Output of a DFT surrogate.

ML-r²SCAN predicts that a crystalline MoZrC2 gate electrode on a-HfO2, with 7 interfacial O atoms per nm² (remark: a learned potential made the glass) has a unrelaxed work of separation of 2.81 J/m².